Estimates, from a fitted model

Columns: ML-estimated shear modulus [gigapascals]; ML-estimated room-temperature thermal conductivity [W/(m K)]; ML-estimated formation enthalpy [eV atom⁻¹]
BaFe2O7Sm2 72, 3.51, -2.90
Ba0.92Ni4Sb5.07Ge6.93 49, 14.8, -0.29
Ni0.3Rh0.7 [I-43m] 110, 69, 0.01
Ba2Sn 11, 0.70, -0.68
Sm2CaAl2O7 [I4/mmm] 110, 3.47, -3.64
Mn3Ni1.94Sn0.06 64, 21.5, -0.17
FeS6Si2Sr 22, 1.32, -1.20
MoVZn 80, 24.2, -0.10
O7TiWZn2 45, 1.82, -2.33